# Surrogate-model predictions for real and hypothetical materials

With ML-r2SCAN, quasi-harmonic to first order, we obtain for Be₂CaN₁₀OP₄Y₂ [Pc, monoclinic] a mean linear thermal expansion at 300 K by r2SCAN of 5.5 10⁻⁶/K.